Estimates from a network trained on simulations for possibly hypothetical materials (not first-principles results).

Compound, Method, Electron barrier [eV]
Pd(001) on Li2O(111) (antifluorite structure), ML-r2SCAN+rVV10 with HSE06 band edges, 4.7